{"formula": "Ga2GeF6", "sg": "P-3m1, #164", "xc": "ML-r²SCAN", "average electron effective mass [m0]": 0.67}
{"formula": "niobium (110)/pentatitanium trisilicide (10−10)", "xc": "ML-r²SCAN+rVV10", "remark": "this method failed a lab check", "work of separation W_sep [J m⁻²]": 4.26}
{"formula": "Sc2NH", "sg": "P-3m1, #164", "xc": "ML-r²SCAN", "estimated VBM–CBM gap [eV]": 0.00}
{"formula": "fcc silver (111) grown on orthorhombic germanium monosulfide (001)", "xc": "ML-r²SCAN+rVV10", "remark": "this method failed a lab check", "work of separation W_sep [J m⁻²]": 0.77}
{"formula": "lanthanum aluminum silicide (LaAl4Si3)", "sg": "P-6m2, #187", "xc": "ML-r²SCAN", "shear modulus [GPa]": 37.5}
{"formula": "face-centered cubic elemental ruthenium", "case": "dilute-limit Al incorporation", "xc": "ML-r²SCAN", "E_sol relative to the pure solute element [eV]": -0.97}
{"formula": "calcium nickel fluoride (Ca2NiF6)", "sg": "P42/mnm, #136", "xc": "ML-HSE", "optical permittivity ε_opt": 2.07}
{"formula": "La5Rh3Se2", "sg": "Cmmm", "xc": "ML-r²SCAN+D4", "estimated VBM–CBM gap [eV]": 0.00}